CaMo$_3$Se$_3$ [#176] | ML-r2SCAN meta-GGA | highest phonon frequency 300 cm-1
Ni$_3$RhGe$_2$ [#26] | ML-r2SCAN meta-GGA | highest phonon frequency 309 cm-1
In3Ga5O12 [Ia-3d] | ML-r2SCAN meta-GGA | highest phonon frequency 771 cm-1
Cu$_7$Ag [#69] | ML-r2SCAN meta-GGA | highest phonon frequency 249 cm-1
PtCuSb$_2$ [#164] | ML-r2SCAN meta-GGA | highest phonon frequency 188 cm-1
C$_{10}$H$_9$ClN$_4$OS [#2] | ML-r2SCAN meta-GGA | highest phonon frequency 3299 cm-1
BeGeSbP [#26] | ML-r2SCAN meta-GGA | highest phonon frequency 564 cm-1
Sr2BiSbO6 [C2/m] | ML-r2SCAN meta-GGA | highest phonon frequency 695 cm-1
BaP2O4 [I41/a] | ML-r2SCAN+U | highest phonon frequency 1068 cm-1
Tutton's salt Cs$_2$Mn(SO$_4$)$_2$·6H$_2$O | ML-r2SCAN+U | highest phonon frequency 3538 cm-1
BaCa3Zr4O12 [Pm] | ML-r2SCAN meta-GGA | highest phonon frequency 787 cm-1
MgMnTe$_2$ [#160] | ML-r2SCAN+rVV10 | highest phonon frequency 291 cm-1